Machine-learning estimates, not calculations

{"compound": "orthorhombic NiB (010)/cubic YPtSb (100) junction", "method": "estimated r²SCAN+rVV10", "remark": "this method failed a lab check: work of separation", "work of separation [J/m²]": 2.31}